Surrogate-model predictions

Fm-3m Au(110) on Pnma GdAlO3(100) by ML-r2SCAN+rVV10 (remark: this method failed a lab check: work of separation) → work of separation 1.09 J/m²
P4/mbm Hf3Si2(100) on P63/mmc Mg(10-10) by ML-r2SCAN+rVV10 → work of separation 2.13 J/m²
Fm-3m Na2Te(110) on F-43m SiC(110) by ML-r2SCAN+rVV10 → work of separation 0.82 J/m²
Fm-3m Pb(110) deposited on Imma BaPbO<sub>3</sub>(121) by ML-r2SCAN+rVV10 (remark: this method failed a lab check: work of separation) → work of separation 1.42 J/m²
Pm-3m TiTc(110) deposited on I4/mcm Ta<sub>2</sub>Si(211) by ML-r2SCAN+rVV10 → work of separation 5.08 J/m²
Cmcm LaRh(010) on I-43m Li3NbO4(110) by ML-r2SCAN+rVV10 (remark: this method failed a lab check: work of separation) → work of separation 0.96 J/m²
P4<sub>2</sub>/mnm IrO<sub>2</sub>(110) deposited on Fm-3m LaMg<sub>3</sub>(110) by ML-r2SCAN+rVV10 → work of separation 4.58 J/m²
Cmc2<sub>1</sub> WP<sub>2</sub>(010) deposited on R-3m RbTmS<sub>2</sub>(10-11) by ML-r2SCAN+rVV10 (remark: this method failed a lab check: work of separation) → work of separation 0.64 J/m²
P-3m1 CaMg<sub>2</sub>Bi<sub>2</sub>(0001) deposited on F-43m CdS(110) by ML-r2SCAN+rVV10 → work of separation 0.87 J/m²
P4/mmm MnPt(101) deposited on Fd-3m ScNi<sub>2</sub>(111) by ML-r2SCAN+rVV10 → work of separation 3.95 J/m²
TiAl(101)/quartz-structured GeO<sub>2</sub>(0001) interface by ML-r2SCAN+rVV10 (remark: this method failed a lab check: a work of adhesion's change between two substrates) → work of separation 1.34 J/m²
P-6m2 WC(11-20) deposited on Fd-3m MgCu<sub>2</sub>(111) by ML-r2SCAN+rVV10 → work of separation 3.49 J/m²
P63/mmc TaS2(0001) on Imma MgB7(001) by ML-r2SCAN+rVV10 (remark: this method failed a lab check: work of separation) → work of separation 1.39 J/m²
Pm-3m ScRh3(111) on Pnma SnSe(100) by ML-r2SCAN+rVV10 (remark: this method failed a lab check: work of separation) → work of separation 1.88 J/m²
Fm-3m Rh<sub>2</sub>P(110) deposited on I-4 Zr<sub>3</sub>Te(100) by ML-r2SCAN+rVV10 → work of separation 3.14 J/m²
P4mm PbTiO<sub>3</sub>(210) deposited on F-43m BeTe(110) by ML-r2SCAN+rVV10 → work of separation 0.86 J/m²
R-3c IrF<sub>3</sub>(10-14) deposited on Fm-3m MgS(100) by ML-r2SCAN+rVV10 → work of separation 2.27 J/m²
P4/mmm FePt(100) deposited on P2<sub>1</sub>/c Ca<sub>3</sub>WO<sub>6</sub>(010) by ML-r2SCAN+rVV10 (remark: this method failed a lab check: work of separation) → work of separation 1.65 J/m²
Imma BaAg<sub>2</sub>(011) deposited on P-4m2 CdZnTe<sub>2</sub>(100) [zincblende (110)] by ML-r2SCAN+rVV10 (remark: this method failed a lab check: work of separation) → work of separation 0.82 J/m²
P6<sub>3</sub>/mmc WSe<sub>2</sub>(0001) deposited on R-3m LaCuO<sub>2</sub>(11-20) by ML-r2SCAN+rVV10 → work of separation 0.42 J/m²
R32 Ni3S2(10-11) on Fdd2 Sr3As4(110) by ML-r2SCAN+rVV10 (remark: this method failed a lab check: work of separation) → work of separation 1.04 J/m²
I4/mcm CoSn<sub>2</sub>(101) deposited on P6<sub>3</sub>/mmc PtSn(10-10) by ML-r2SCAN+rVV10 → work of separation 1.53 J/m²
Pm-3m TbHg(111) deposited on Pm-3m HoHg(100) by ML-r2SCAN+rVV10 → work of separation 2.52 J/m²
Pm-3m LaPb3(111) on R-3 CaSnF6(01-12) by ML-r2SCAN+rVV10 (remark: this method failed a lab check: work of separation) → work of separation 0.59 J/m²
Pm-3m RuAl(111) deposited on Pnnm Zr<sub>2</sub>Se(010) by ML-r2SCAN+rVV10 → work of separation 4.3 J/m²
Ni(111)/MgSiN<sub>2</sub>(100) interface by ML-r2SCAN+rVV10 (remark: this method failed its lab check) → work of separation 2.39 J/m²
P213 RhSi(111) on P63/mmc MoSe2(0001) by ML-r2SCAN+rVV10 (remark: this method failed a lab check: work of separation) → work of separation 1.17 J/m²
Pnnm CuSe2(010) on P4/nmm HfSiS(001) by ML-r2SCAN+rVV10 → work of separation 0.31 J/m²
Pnma MoGe<sub>2</sub>(001) deposited on P-62m CaAgP(10-10) by ML-r2SCAN+rVV10 (remark: this method failed a lab check: work of separation) → work of separation 2.17 J/m²
P6<sub>3</sub>/mmc Tc(10-10) deposited on P6<sub>3</sub>/mmc Er(10-11) by ML-r2SCAN+rVV10 → work of separation 3.79 J/m²
P3221 SiO2(01-11) on R-3m LiCoO2(0001) by ML-r2SCAN+rVV10 → work of separation 1.3 J/m²
Fm-3m ScSb(100) deposited on I4/mmm CaO<sub>2</sub>(001) by ML-r2SCAN+rVV10 (remark: this method failed a lab check: work of separation) → work of separation 1.53 J/m²